Machine-learning estimates, not calculations

According to ML-HSE06 hybrid DFT, the Sn–In complex (SnGa–InGa) in zinc-blende gallium monoarsenide [F-43m] has an association energy (isolated defects minus complex) for E_F at the VBM of -0.02 eV.